| Compound | Functional | Remark | Barrier height for electrons going from the first layer to the second layer [eV] |
|---|---|---|---|
| GaP/In0.625Al0.0625Ga0.3125As0.625P0.375 heterojunction, pseudomorphic on InP(001) | ML-HSE06 with spin–orbit coupling | this method failed a lab check | -0.2 |
| In0.25Ga0.75As0.6875Sb0.3125/Al0.25Ga0.75As0.5625Sb0.4375 on InP(001) | ML-HSE06 with spin–orbit coupling | this method failed a lab check | 0.4 |
| In0.4375Al0.1875Ga0.375As0.25P0.75/ZnSe heterojunction, pseudomorphic on GaAs(110) | ML-HSE06 with spin–orbit coupling | this method failed a lab check | -0.2 |
| In0.3125Al0.6875As0.25P0.75/GaAsSb (Sb fraction 0.0625) heterojunction, pseudomorphic on GaAs(001) | ML-HSE06 with spin–orbit coupling | this method failed a lab check | -0.1 |
| In0.8125Ga0.1875As/InAs on In0.75Al0.25As(001) | ML-HSE06 with spin–orbit coupling | this method failed a lab check | 0.0 |
| InGaAs (In fraction 0.3125)/In0.3125Ga0.6875As0.1875P0.8125 heterojunction, pseudomorphic on GaAs(001) | ML-HSE06 with spin–orbit coupling | this method failed a lab check | 0.5 |
| AlPSb (Sb fraction 0.3125)/GaAsP (P fraction 0.125) heterojunction, pseudomorphic on GaAs(001) | ML-HSE06 with spin–orbit coupling | this method failed a lab check | 0.1 |
| InAs/InAlAs (In fraction 0.625) heterojunction, pseudomorphic on InP(001) | ML-HSE06 with spin–orbit coupling | this method failed a lab check | 0.5 |